Output of a DFT surrogate for possibly hypothetical materials

| Formula | Theory | Shortest distance across [Å] |
|---|---|---|
| P63/mmc Os(10-10) deposited on P21/c TaON(100) | ML-r²SCAN+rVV10 | 1.97 |
| R-3 MgTiO3(10-14) deposited on I41/amd HfSiO4(100) | ML-r²SCAN+rVV10 | 1.98 |